Ru2Al13 (P-1), (-112) surface by ML-DFT-r2SCAN => energy of adsorption of H2O (r²SCAN meta-GGA) -0.67 eV
Th3Pd4RuAu5 (P1), (01-1) surface by an ML model of the study of adsorption in HSE06 (starting from r2SCAN's structures) => H adsorption energy (HSE06) -0.62 eV